Properties predicted by machine learning for known or invented materials (not first-principles results):

BiPbCs(011) [P2₁2₁2₁] was studied in ML-r²SCAN+rVV10, where its ionization energy equals 3.10 eV.

CdLiNaSiSe₄(230) [Pc] was studied in ML-r²SCAN+rVV10, where its ionization energy equals 5.58 eV.

Within ML-DFT-r2SCAN, the (110) face of gadolinium titanate (Gd₂Ti₂O₇) [Fd-3m] is found to have an ionization energy of 5.94 eV.

Within ML-DFT-r2SCAN, MoBiCaNaO₆(100) [Pna2₁] is found to have an ionization energy of 6.68 eV.

Within ML-r²SCAN+rVV10, Bi₁₀AsO₉Br₁₀(001) [P-4] is found to have an ionization energy of 5.46 eV.

The (010) surface of MgSiAsN [Cc] was studied in ML-DFT-r2SCAN, where its ionization energy equals 5.27 eV.

Ba₃Ta₂Se₈(110) [Pbam] was studied in ML-DFT-r2SCAN, where its ionization energy equals 4.42 eV.

Within ML-DFT-r2SCAN, the (110) surface of KNbOI4 [C2] is found to have an ionization energy of 6.27 eV.

MgCs₂H₄(001) [Pnma] was studied in ML-DFT-r2SCAN, where its ionization energy equals 4.28 eV.

HgCu₂O₄(001) [P4₂/mmc] was studied in ML-r²SCAN+rVV10, where its ionization energy equals 6.28 eV.

Within ML-DFT-r2SCAN, elpasolite GdKCs₂Cl₆(110) is found to have an ionization energy of 6.91 eV.

Within ML-DFT-r2SCAN, the (10-10) surface of Mn3Al14O24 [P-3m1] is found to have an ionization energy of 5.05 eV.

Within ML-DFT-r2SCAN, the (100) surface of TiO(TeO3) [Pnma] is found to have an ionization energy of 6.59 eV.

Within ML-r²SCAN+rVV10, the (11-20) surface of AlSi2C2N [P3m1] is found to have an ionization energy of 5.23 eV.

Within ML-DFT-r2SCAN, MgAg₂SiS₄(001) [I-42m] is found to have an ionization energy of 5.24 eV.

CaKP(110) [P4/nmm] was studied in ML-DFT-r2SCAN, where its ionization energy equals 2.81 eV.

Hg₆Cd₂ThCsBS₁₂(113) [P2₁/m] was studied in ML-r²SCAN+rVV10, where its ionization energy equals 5.51 eV.

Within ML-DFT-r2SCAN, FeCsO₂(010) [P2₁] is found to have an ionization energy of 2.99 eV.

Within ML-DFT-r2SCAN, Hf₂Ba₃S₇(221) [Cmmm] is found to have an ionization energy of 5.08 eV.

Within ML-DFT-r2SCAN, rock-salt calcium polonide(100) is found to have an ionization energy of 4.68 eV.

CdK₂SiO₄(100) [I-4] was studied in ML-DFT-r2SCAN, where its ionization energy equals 5.40 eV.

Within ML-r²SCAN+rVV10, TaPdBaNaO₆(110) [F-43m] is found to have an ionization energy of 6.31 eV.

Within ML-DFT-r2SCAN, the (100) surface of La3Ta3Te2O18 [P21] is found to have an ionization energy of 6.86 eV.

Within ML-DFT-r2SCAN, the (010) face of strontium metasilicate (SrSiO₃) [C2/c] is found to have an ionization energy of 5.56 eV.